Surrogate-model predictions (not simulated directly)

ML-r²SCAN+rVV10 run on C14H8N6O4Pb (space group P21212) finished: formation enthalpy = -0.1 eV per atom